Estimated by a model fitted to DFT

With ML-DFT-HSE06, we obtain for the Ta–Lu complex (TaHf–LuHf) in polar orthorhombic HfO$_{2}$ in Pca2$_{1}$ a binding energy (positive if they attract) (Lu_Hf(-1) + Ta_Hf(-4) → Lu_Hf–Ta_Hf(-5)) of -0.39 eV.

Calculations on the Lu–Ge complex (LuSi–GeSi) in beta-Si$_{3}$N$_{4}$ with ML-predicted DFT-HSE06 yield a binding energy (positive if they attract) (Ge_Si(0) + Lu_Si(0) → Ge_Si–Lu_Si(0)) of 0.05 eV.

With surrogate DFT-HSE06, we obtain for the Li–F complex (Li$_{i}$–F$_{i}$) in 4H-SiC in P6$_{3}$mc a binding energy (positive if they attract) (Fermi level at the valence band's top) of 0.34 eV.

Calculations on the Ta–Sn complex (TaAl–SnAl) in theta-Al$_{2}$O$_{3}$ in C2/m with estimated DFT-HSE06 yield a binding energy (positive if they attract) (Sn_Al(+1) + Ta_Al(+1) → Sn_Al–Ta_Al(+2)) of -0.35 eV.

With surrogate DFT-HSE06, we obtain for the Cr–Cl complex (Cr$_{i}$–Cl$_{i}$) in hexagonal La$_{2}$O$_{3}$ in P$\bar{3}$m1 a binding energy (positive if they attract) (Cl_i(-1) + Cr_i(-2) → Cl_i–Cr_i(-3)) of 0.3 eV.

With ML-predicted DFT-HSE06, we obtain for the Y–Ge complex (YGa–GeGa) in GaN a binding energy (positive if they attract) (Ge_Ga(+1) + Y_Ga(0) → Ge_Ga–Y_Ga(+1)) of 0.06 eV.

With surrogate DFT-HSE06, we obtain for Ta on Zn's site next to interstitial F in wurtzite ZnO in P63mc a binding energy (positive if they attract) (Fermi level at the valence band's top) of 0.69 eV.

Calculations on the Ta–B complex (TaAl–BAl) in AlN with estimated DFT-HSE06 (remark: shallow levels aren't counted) yield a transition level above valence band (+1/0) of 4.23 eV.

Calculations on the Y–S complex (YB–SN) in cubic BN with surrogate DFT-HSE06 (remark: shallow levels aren't counted) yield a transition level above valence band (0/-1) of 5.71 eV.

Calculations on Sc on Hf's site next to interstitial Be in HfZrO4 in Pc (an ordered alloy) with surrogate DFT-HSE06 yield a binding energy (positive if they attract) (Sc_Hf(-1) + Be_i(+2) → Sc_Hf–Be_i(+1)) of 0.72 eV.

With ML-estimated DFT-HSE06, we obtain for the Ca–Ca complex (CaIn–CaIn) in c-In$_{2}$O$_{3}$ a binding energy (positive if they attract) (Ca_In(0) + Ca_In(0) → Ca_In–Ca_In(0)) of 0.9 eV.

With ML-DFT-HSE06, we obtain for the Ga–Ba complex (GaIn–BaIn) in InP a binding energy (positive if they attract) (Ba_In(-1) + Ga_In(0) → Ba_In–Ga_In(-1)) of 0.21 eV.

With estimated DFT-HSE06, we obtain for the Mo–Cu complex (MoTi–CuTi) in rutile TiO$_{2}$ a binding energy (positive if they attract) (Cu_Ti(+1) + Mo_Ti(+2) → Cu_Ti–Mo_Ti(+3)) of 0.14 eV.

Calculations on the Nb–Cl complex (NbGa–ClO) in monoclinic Ga$_{2}$O$_{3}$ with ML-estimated DFT-HSE06 (remark: shallow levels aren't counted) yield a transition level above valence band (+3/+2) of 2.39 eV.

Calculations on the Cl–Sn complex (Cl$_{i}$–Sn$_{Mo}$) in 2H-MoS$_{2}$ with ML-predicted DFT-HSE06 yield a binding energy (positive if they attract) (between neutral defects) of 1.44 eV.

With ML-predicted DFT-HSE06, we obtain for the K–C complex (KSi–CSi) in alpha-quartz SiO$_{2}$ a binding energy (positive if they attract) (C_Si(0) + K_Si(-1) → C_Si–K_Si(-1)) of 2.05 eV.

Calculations on the Mn–Y complex (Mn$_{i}$–Y$_{Zr}$) in monoclinic ZrO$_{2}$ with ML-predicted DFT-HSE06 yield a binding energy (positive if they attract) (Y_Zr(-1) + Mn_i(0) → Y_Zr–Mn_i(-1)) of 0.17 eV.

Calculations on a Cl-vacancy complex (VC–ClC) in diamond (C) with estimated DFT-HSE06 (remark: shallow levels aren't counted) yield a transition level below conduction band (0/-1) of 1.9 eV.

Calculations on interstitial vanadium next to interstitial F in GaAs with ML-DFT-HSE06 (remark: shallow levels aren't counted) yield a transition level above valence band (+1/0) of 0.7 eV.